Predictions of a model fitted to DFT for materials that may not exist (not calculations)

Crystal & Method & Remark & n-type Schottky barrier height [eV] \\
\hline
film of I4_1/amd Mo2N (001) on Ia-3d Y3Al5O12 (110) & ML-r²SCAN+rVV10 with HSE06 band edges & this method failed a lab check & 1.90 \\
film of Im-3m W (110) on Fm-3m K2O (110), lattice match 2 & ML-r²SCAN+rVV10 with HSE06 band edges & this method failed a lab check & 0.29 \\